Approximate values from a learned model for real and hypothetical materials:

ML-r²SCAN+rVV10 predicts that Cd(0001) on BaO-ended BaTiO3(001) (cubic perovskite structure) has an equilibrium interfacial distance d0 of 3.21 Å.
ML-r²SCAN+rVV10 gives a Be (0001)/AlF3 (10−10) stack an equilibrium interfacial distance d0 of 2.59 Å.
ML-r²SCAN+rVV10 predicts that an Au (001)/Ca-terminated CaZrO3 (010) stack has an equilibrium interfacial distance d0 of 2.46 Å.
ML-r²SCAN+rVV10 predicts that CuZn(110) on TaN-ended Ta2N(10−11) (ε-Fe2N structure) has an equilibrium interfacial distance d0 of 1.91 Å.
ML-r²SCAN+rVV10 gives a Cu3Au (111)/ZrC (110) stack an equilibrium interfacial distance d0 of 1.99 Å.
ML-r²SCAN+rVV10 predicts that Sc(0001) on Ta2Si(112) (CuAl2 structure) has an equilibrium interfacial distance d0 of 1.98 Å.
ML-r²SCAN+rVV10 gives Ag(111) on BeAl2O4(100) (olivine structure) an equilibrium interfacial distance d0 of 2.11 Å.
ML-r²SCAN+rVV10 predicts that a Pt (001)/Sr-terminated SrVO3 (001) stack has an equilibrium interfacial distance d0 of 2.77 Å.
ML-r²SCAN+rVV10 gives a W (110)/RuB2 (110) stack an equilibrium interfacial distance d0 of 1.76 Å.
ML-r²SCAN+rVV10 gives Au(001) on GeO2(0001) (quartz structure) an equilibrium interfacial distance d0 of 2.96 Å.
ML-r²SCAN+rVV10 predicts that a Pt (001)/N-terminated tungsten carbide-structured TaN (0001) stack has an equilibrium interfacial distance d0 of 1.71 Å.
ML-r²SCAN+rVV10 predicts that a Ru (0001)/Ta-terminated Ta2B (001) stack has an equilibrium interfacial distance d0 of 2.24 Å.